Estimates from a network trained on simulations.

Compound  Symmetry  Theory  Elastic stiffness C66 [GPa]
tetragonal Al1 Ir2 Rh1  P4/mmm, no. 123  ML-r²SCAN  170.5